Estimated by a model fitted to DFT

Formula & Theory & Remark & Ideal work of separation [J m⁻²] \\
\hline
monoclinic CuNbO$_3$(110) with a cubic VN(100) overlayer & surrogate r²SCAN+rVV10 & this method failed a lab check: work of separation & 1.1 \\
hexagonal LiPd(10$\bar{1}$1) with a hexagonal TaB$_2$(0001) overlayer & surrogate r²SCAN+rVV10 & - & 3.5 \\
trigonal HfS$_2$(0001) with a rhombohedral MoS$_2$(0001) overlayer & surrogate r²SCAN+rVV10 & - & 0.3 \\
cubic NbC(100) with a pyrite-type PdSb$_2$(110) overlayer & surrogate r²SCAN+rVV10 & - & 1.5 \\
ε-GaSe(0001) with a cubic Cs$_2$SnCl$_6$(111) overlayer & surrogate r²SCAN+rVV10 & - & 0.2 \\
Ca(111) on SiO2(100) (rutile structure) & surrogate r²SCAN+rVV10 & this method failed a lab check: a work of adhesion's change between two substrates & 1 \\
NaCl-type HoN(100) with a hexagonal AlB$_2$(10$\bar{1}$2) overlayer & surrogate r²SCAN+rVV10 & this method failed a lab check: work of separation & 1.9 \\
Pnma PtGe(011) on Pnma Ir3Si4(100) & surrogate r²SCAN+rVV10 & - & 3.1 \\
cubic ZnAl$_2$O$_4$(100) with a stannite-type Ag$_2$ZnSnS$_4$(001) overlayer & surrogate r²SCAN+rVV10 & - & 0.9 \\
hexagonal Tb(10$\bar{1}$1) with a CaF2-type NiSi$_2$(111) overlayer & surrogate r²SCAN+rVV10 & - & 3.6 \\
I4/mcm TiSb2(110) on P6/mmm BaAg5(11-21) & surrogate r²SCAN+rVV10 & - & 1.5 \\
I41md NbAs(101) on Fd-3m Ge(111) & surrogate r²SCAN+rVV10 & this method failed a lab check: work of separation & 1.8 \\